These calculated values have been blurred a little, so none is exact

{"compound": "polar orthorhombic HfO2", "system": "C on O's site next to F on O's site", "method": "approximate HSE06", "neutral complex dissociation energy [eV]": 2.39}